Estimated by a model fitted to DFT

Formula  Symmetry  Case  Theory  Binding energy (positive if they attract) (Fermi level at the valence band's top) [eV]
3C-SiC  F-43m  nearest-neighbour pair of the S-on-Si substitution and an extra Li atom between lattice sites  ML-estimated HSE06  -0.97